Surrogate-model predictions

With estimated r2SCAN+rVV10, we obtain for Ir(110) [Fm-3m]/ZrIr3(111) [Pm-3m] a work of separation of 5 J/m^2.